ML-DFT-HSE06 predicts that RbHg$_{2}$(SO$_{3}$)F$_{3}$ (Cmc2$_{1}$) has a predicted direct gap E$_{g}$^dir of 4.12 eV. ML-DFT-r2SCAN gives Sr$_{2}$Pt$_{7}$Al$_{12}$ (P$\bar{6}$) an unscreened Drude plasma frequency ħω_p of 3.61 eV. ML-r2SCAN+rVV10 predicts that F2Ga2O4(OH)4 (P21/c) (at 300 K) has a κ-weighted median phonon relaxation time of 4.7 ps. ML-DFT-r2SCAN predicts that Pt$_{3}$CuZr (C2/c) has a visible light transmission (VLT) through a 10 nm film of 19.8 %. ML-DFT-r2SCAN predicts that the (001) surface plane of BaMgGe (Pnma) has a directionally averaged tensile surface stress of 0.76 N/m. ML-DFT-r2SCAN predicts that Tm$_{3}$Hf$_{2}$ScO$_{10}$ (Pnma) (300 K) has a C$_{v}$-weighted anharmonic phonon linewidth as % of frequency of 5.04. ML-r2SCAN+rVV10 shifted to the HSE06 gap gives C8H12Cl4 (P21/c) a long-wavelength index of refraction of 1.67. ML-r2SCAN with HSE06 band edges predicts that a tungsten monovacancy in Ba$_{3}$WN$_{4}$ (Pmn2$_{1}$) (growth conditions giving the lowest defect formation energy) (remark: further charges may be stable) has a defect formation energy ΔH$_{D}$,q (q = +1, E$_{F}$ = E$_{V}$) of 2.72 eV. ML-r2SCAN+rVV10 gives Be$_{3}$InGa$_{2}$Sb$_{3}$P$_{2}$ (Cc) a vibrational Helmholtz free energy at 50 K of 47.3 meV atom⁻¹. ML-r2SCAN+rVV10 gives YbSc$_{3}$Ga$_{4}$Sb$_{8}$ (R3m) a D(E$_{F}$) of 0.248 per eV per atom. ML-DFT-r2SCAN predicts that Ca$_{6}$Ti$_{2}$VPd$_{9}$Pb$_{18}$ (P4/mmm) has a mean atomic volume of 24.0 Å³ per atom. ML-DFT-r2SCAN predicts that Sc$_{3}$Re$_{2}$Pt$_{4}$ (C2/c) has a formation energy with SOC of -0.85 eV atom⁻¹. ML-r2SCAN + spin-orbit coupling gives C8H10N8O4Zn2 (C2/c) a valence-band spin splitting of 0.00 meV. ML-r2SCAN+rVV10 gives NaAg$_{2}$NbSe$_{4}$ (R3m) an ab-plane hole mass of 0.76 m₀. ML-DFT-r2SCAN predicts that RuSeS (P2$_{1}$3) has a hole effective mass including the polaron correction of 1.52 m₀. ML-DFT-r2SCAN gives DyCoN (P4$_{2}$/mmc) a Young's modulus of elasticity of 203 GPa. ML-r2SCAN+rVV10 predicts that GaAsS3 (Pnma) has a single-crystal elastic constant C33 of 32 GPa. ML-r2SCAN+U predicts that Li6V2O7 (P-1) has a first-moment Debye temperature of 773 K. ML-r2SCAN+rVV10 predicts that glassy ZnInMgSnO$_{x}$ (Zn:In:Mg:Sn = 50:23:17:10) (remark: a learned potential made the glass) has a ⟨CN_cation⟩ of 4.77. ML-r2SCAN+rVV10 predicts that YBi3O6 (Ia-3) has a net magnetic moment μ of 0.000 μB per atom. ML-r2SCAN+rVV10 gives Rb$_{2}$Se$_{3}$ (Cmc2$_{1}$) a S-wave velocity V$_{S}$ of 1.58 km/s. ML-DFT-r2SCAN predicts that In$_{3}$MnRu$_{2}$ (P4/mmm) has a reflectivity at the dip of 43.4 %. ML-DFT-r2SCAN gives La$_{2}$CuO$_{2}$(CO$_{3}$) (Amm2) a single-crystal elastic constant C11 of 203 GPa. ML-DFT-r2SCAN predicts that Mn4ZnCuSe8 (P-3m1) has a bulk modulus of elasticity of 64 GPa.